Predictions of a model fitted to DFT (not first-principles results).

ML-r²SCAN run on orthorhombic SrCr2OSe (space group Cmcm) finished: average interband contribution to Im(ε) in the 800–2500 nm range = 8.6
ML-r²SCAN run on cubic Pt-In-Y compound Pt4In3Y (space group Im-3m) finished: average interband contribution to Im(ε) in the 800–2500 nm range = 30.1
ML-r²SCAN+rVV10 run on orthorhombic thallium copper scandium sulfide Tl5Cu4Sc10S20 (space group Cmcm) finished: average interband contribution to Im(ε) in the 800–2500 nm range = 1.3
ML-r²SCAN run on tetragonal gallium bismuth antimonide Ga4BiSb3 (space group I-42m) finished: average interband contribution to Im(ε) in the 800–2500 nm range = 5.2
ML-r²SCAN run on HfMnZn2 (space group P21) finished: average interband contribution to Im(ε) in the 800–2500 nm range = 38.4
ML-r²SCAN run on hexagonal Nb-Ir-Ga compound Nb3Ir2Ga3 (space group P-62m) finished: average interband contribution to Im(ε) in the 800–2500 nm range = 46.7
ML-r²SCAN run on YGa5 (space group I4/mmm) finished: average interband contribution to Im(ε) in the 800–2500 nm range = 57.9
ML-r²SCAN run on tetragonal Sm-Pd-Bi compound SmPd2Bi2 (space group I4/mmm) finished: average interband contribution to Im(ε) in the 800–2500 nm range = 33.5
ML-r²SCAN run on LaFePdGa (space group P-3m1) finished: average interband contribution to Im(ε) in the 800–2500 nm range = 33.2
ML-r²SCAN run on CaNiIr2 (space group P4/mmm) finished: average interband contribution to Im(ε) in the 800–2500 nm range = 56.9
ML-r²SCAN run on hexagonal La-Rh-Pt-Al compound LaRhPtAl (space group P-6m2) finished: average interband contribution to Im(ε) in the 800–2500 nm range = 40.9
ML-r²SCAN run on monoclinic Co-Ag-Zn compound Co3AgZn (space group C2/m) finished: average interband contribution to Im(ε) in the 800–2500 nm range = 41.2
ML-r²SCAN run on orthorhombic La-Au-Al compound LaAuAl (space group Pnma) finished: average interband contribution to Im(ε) in the 800–2500 nm range = 35.0
ML-r²SCAN run on La5Ir2In2 (space group Cmce) finished: average interband contribution to Im(ε) in the 800–2500 nm range = 41.9
ML-r²SCAN run on monoclinic BaLaFe2P2Pd8 (space group Cm) finished: average interband contribution to Im(ε) in the 800–2500 nm range = 32.3
ML-r²SCAN run on monoclinic La-Ni-Cu compound La4NiCu3 (space group Pm) finished: average interband contribution to Im(ε) in the 800–2500 nm range = 47.8